Surrogate-model predictions

[ML-DFT-HSE06] monoclinic hafnia, K-C pair (K_Hf–C_Hf) (remark: shallow levels aren't counted): transition level above valence band (-3/-5) = 4.95 eV